# Approximate values from a learned model for materials that may not exist (not simulated directly)

Nb₂BSi (space group Cmcm) was studied in ML-r²SCAN+rVV10, where its estimated band gap equals 0.00 eV.